{"formula": "Na2HfAl7Te13", "sg": "R-3", "xc": "ML-r²SCAN+rVV10", "mean electron effective mass [electron masses]": 1.54}
{"formula": "Ge2 Mn1 Sc2(112) surface", "sg": "Imm2, no. 44", "xc": "ML-r²SCAN", "surface energy [J/m²]": 1.32}